ML estimates for known or invented materials (not simulated directly).

1. Ta5Si3 on Ga2AsSb(001): ML-r2SCAN interface energy per unit area 1.30 J/m^2
2. SrLi₄P₃ (I4/mmm, no. 139), P–Li antisite pair, charge: 0: ML-r2SCAN+rVV10 swap energy ΔE_swap for two nearby atoms 3.02 eV
3. InZn₅Sc₂ (Amm2, no. 38): ML-r2SCAN predicted E_g 0.00 eV
4. CdCu7TeSe3S4 (Imma): ML-r2SCAN+rVV10 ΔH_f -0.22 eV atom⁻¹